# A fitted model's guesses for materials that may not exist

## MnRuAl2 (space group P4/mmm, No. 123)
ML-DFT (r2SCAN) results
μ0M: 0.029 T

## KNpSe2(CSe3)3 (space group C2/c, No. 15)
ML-r2SCAN+U results
μ0M: 0.029 T

## VNb3Cl18 (space group P-1, No. 2)
ML-r2SCAN+rVV10 results
μ0M: 0.036 T

## La4Os6S19 (space group I23, No. 197)
ML-DFT (r2SCAN) results
μ0M: 0.013 T

## NiCoO5 (space group P21/c)
ML-r2SCAN+rVV10 results
μ0M: 0.015 T

## FeAlCrO4 (space group C2/c, No. 15)
ML-r2SCAN+U results
μ0M: 0.005 T

## MgCu2Ge (space group I4_1/amd, No. 141)
ML-DFT (r2SCAN) results
μ0M: 0.022 T

## CuHg3O4 (space group P2_1/c, No. 14)
ML-r2SCAN+U results
μ0M: 0.001 T

## CdNiPdO4 (space group Imma, No. 74)
ML-r2SCAN+U results
μ0M: 0.008 T

## Ni2PtCu (space group I4/mmm, No. 139)
ML-DFT (r2SCAN) results
μ0M: 0.411 T

## Na4PuHfN4 (space group Cm, No. 8)
ML-DFT (r2SCAN) results
μ0M: 0.247 T

## Bi2Fe2O5F2 (space group I4_1/amd, No. 141)
ML-DFT (r2SCAN) results
μ0M: 0.000 T